monoclinic ZrCu3TeI5 in Cm, No. 8; ML-HSE06; estimated energy band gap: 1.7 eV
orthorhombic SnAlF7 in Cmcm, No. 63; ML-HSE06; estimated energy band gap: 6.4 eV